At the ML-r²SCAN+rVV10 level, BaGaGe2Sb3 (Pnma) shows a ΔE_f of -0.4 eV per atom.
According to ML-HSE06 + spin-orbit coupling, the AlxGa1−xN (x = 0.8125)–MgxZn1−xO (x = 0.375) heterointerface grown on GaN(0001) (remark: this method failed a lab check) has a conduction band offset ΔE_c (positive if lower in Al0.8125Ga0.1875N) of -0.9 eV.
According to ML-r2SCAN meta-GGA, AlP(001) with a Sc overlayer has a specific interfacial energy of -1.7 J m-2.
According to an ML model of the study of a defect (r²SCAN+rVV10, against HSE06's band edges), a Ge-on-As substitution in Sb3AsS6 (Pmc21) (remark: further charges may be stable) has a formation energy of the defect with the Fermi level at mid-gap, under growth conditions that favour it of 0.5 eV.
At the ML-r2SCAN meta-GGA level, P and Cu on each other's sites in Ca3Cu2P (P4/mmm) (charge: 0) shows a site-exchange energy for two neighboring atoms of 1.0 eV.
According to ML-r²SCAN+rVV10, Rh(111) in contact with rock salt-structured VC(001) (remark: this method failed a lab check) has an interfacial work of separation of 3.6 J m-2.
At the ML-r²SCAN+U level, CrVF8 (P-3) shows a ΔE_f of -2.9 eV per atom.
According to ML-r²SCAN with HSE06 band edges, AlP(001) with a Nb4N5 overlayer (remark: this method failed a lab check) has an n-SBH of 0.8 eV.